Approximate values: calculated results with some random noise added.

The approximate r²SCAN prediction for the ΔE_seg (bulk Si → interface) of an interfacial Mg_Ge or Mg_Si defect in the Ge/Si(001) heterostructure (1.69×10¹⁴ per cm²) is about -1.0 eV.
In approximate HSE06, the interfacial segregation energy relative to bulk In0.5Ga0.5As associated with Ga- or In-site Zn at the In0.5Ga0.5As-on-InP(001) interface (1.43×10¹⁴ per cm²) is 0.1 eV.
The value we adopt for the approximate r²SCAN interfacial segregation energy relative to bulk GaSb of the InAs/GaSb(001) heterostructure with an interfacial Ga atom replaced by Mg (1.33×10¹⁴ per cm²) is about 0.00 eV.
The interfacial segregation energy relative to bulk Si0.5Ge0.5 that approximate HSE06 assigns to Ga substituting for Ge or Si at the Si0.5Ge0.5/Si(111) heterointerface (1.95×10¹⁴ per cm²) (remark: the alloy is an ordered stand-in) is 0.06 eV.
Method: approximate r²SCAN; property: interfacial segregation energy relative to bulk AlAs; structure: Al- or Ga-site Mg at the AlAs-on-GaAs(001) interface (1.56×10¹⁴ per cm²); value: about -0.10 eV.
The entry for Zn substituting for Al, Ga or In at the In0.5Al0.5P/In0.5Ga0.5P(001) interface (1.55×10¹⁴ per cm²) records the approximate r²SCAN interfacial segregation energy relative to bulk In0.5Ga0.5P as 0.0 eV.
What does approximate r²SCAN give for the interfacial segregation energy relative to bulk GaAs of As- or P-site C at the In0.5Ga0.5P-on-GaAs(001) interface (1.56×10¹⁴ per cm²)? 0.03 eV.
